Estimates for ideal, clean interfaces

* HfW2(111) on 4H SiC(0001)B: ML-r2SCAN+rVV10 (remark: this method failed a lab check: work of separation) work of separation 5.7 J/m^2
* P-4m2 HgCdTe2(001) [zincblende (100)] on Fm-3m KCl(100): ML-r2SCAN+rVV10 work of separation 0.3 J/m^2
* Bi2Ru2O7(111) on SrCuAs(0001): ML-r2SCAN+rVV10 (remark: this method failed a lab check: work of separation) work of separation 1.8 J/m^2
* Cu3Au(110) on ferroelectric orthorhombic HfO2(110): ML-r2SCAN+rVV10 (remark: this method failed a lab check: work of separation) work of separation 1.9 J/m^2